Estimates, from a fitted model

For each compound: ML-estimated band gap [electron-volts]; ML-estimated static dielectric constant; ML-estimated high-frequency dielectric constant; ML-estimated heat of formation [eV/atom]; ML-estimated hardness [GPa]
K₂NiSnSe₄: 1.06 10.5 6.0 -0.80 1.25
KZnBi₂Se₄: 1.03 32.1 10 -0.64 1.06
Ga0.2Al1.8NaS3.5: 3.83 7.6 3.9 -1.40 2.14
Sb₁.₉₂As₀.₀₈SeS₂ (Pnma, No. 62): 1.40 89 13 -0.26 0.78
HIrO₂ (R3̄m, No. 166): 2.22 10.0 6.4 -0.81 10.1
SnH5CI2.4Br0.6N2: 1.72 7.1 4.0 -0.32 1.04
Bi25BO39: 3.04 47.0 5.9 -1.31 3.19
Te₅H₅FS: 1.60 14.1 6.7 -0.22 0.89